In place of calculations or measurements, all entries below give a machine-learned model's estimate of what the named method would yield. Some random noise has been added.

The surrogate r2SCAN+rVV10 prediction for the relaxed work of separation (cost per unit area of detaching the film, with the impurity on the more favourable face) of Ag (001)/Ta<sub>2</sub>B (101) with titanium at an areal density of 4.6 nm^-2 between film and substrate (remark: this method has passed no lab check, and failed one on pairs that react) is about 2.9 J/m2.
Surrogate r²SCAN interfacial segregation energy (energy at the preferred interface site, taking the semiconductor interior as zero) for arsenic occupying one Si site located at the Si (001)/TaC boundary (remark: an idealized interface): -0.9 eV.
For a system consisting of W replacing Si next to a Ni interstitial defect in zincblende SiGe (ordered alloy), the surrogate HSE pair binding energy for neutral defects (energy released on pairing) is 1.4 eV.
For the segregation energy (energy change on moving the dopant from inside the semiconductor to its most stable interface site) for the H_i defect at the junction of PtPb<sub>4</sub> and Ge (111) (remark: an idealized interface), the surrogate r²SCAN value is -1.02 eV.
In the case of an interface between VGe<sub>2</sub> (CrSi2 type) and Si (001) containing one gold atom in an interstitial position (remark: an idealized interface), the segregation energy (final minus initial energy as the dopant leaves the semiconductor interior for the best interface site) from surrogate r²SCAN is -2.78 eV.
In surrogate HSE, the binding energy E$_b$ (neutral pair from neutral constituents, positive means attraction) associated with interstitial chromium next to interstitial copper in zinc-blende GaSb (F-43m) is 1.17 eV.
The short answer is that the surrogate HSE binding energy (positive if they attract) (between neutral defects) for O on N's site next to interstitial H in beta-Si3N4 (P63/m) is 1.16 eV.
The surrogate HSE result for the cluster binding energy (isolated neutral vacancy and dopants minus the neutral cluster) of a vacancy with one Te and one Al on neighbouring lattice sites in α-Ge is 3.1 eV.
The surrogate r²SCAN dopant segregation energy (best interface site relative to the semiconductor interior, negative if the interface is preferred) for the BaSi<sub>6</sub> (relaxed from COD 8103027)/Si (001) interface with tungsten at an interstitial site (remark: an idealized interface) is -1.28 eV.
The surrogate HSE prediction for the binding energy (positive if they attract) (between neutral defects) of Cu in an interstitial position next to Nb in an interstitial position (Cuᵢ–Nbᵢ) in cubic Sc₂O₃ is 0.7 eV.
The predicted binding energy E$_{b}$ for neutral defects (positive = bound) for Hf on Sn's site next to Ta on Sn's site in alpha-SnO (P4/nmm), using surrogate HSE, is -0.1 eV.
Q: What is the surrogate r²SCAN solute segregation energy (energy with the dopant at its preferred interface site less that with it in the semiconductor) for a single chlorine interstitial at the interface between Sr<sub>5</sub>Si<sub>3</sub> (relaxed from COD 8101453) and SiGe (001) (remark: an idealized interface)? A: about -5.5 eV.
Checked the surrogate HSE binding energy for neutral pair from neutral constituents (positive = bound) for a nearest-neighbor V_In–Sc_In pair in bixbyite In₂O₃ and got about -0.50 eV.
Surrogate r²SCAN | interstitial hydrogen at the buried interface of Cu (fcc)-covered Si (111) (remark: an idealized interface) | interface segregation energy | -0.3 eV
This section concerns a film of Au (001) on IrSi (011) with 6.8e14 atoms/cm² of sulfur at the interface (remark: this method has passed no lab check, and failed one on pairs that react), whose relaxed interfacial work of separation in surrogate r2SCAN+rVV10 is 0.8 J/m2.
Q: What is the surrogate HSE Eb (positive = bound) for neutral defects for the carbon-silver pair (Cᵢ–Agᵢ) in ZnSe (zinc(II) selenide)? A: 2.1 eV.
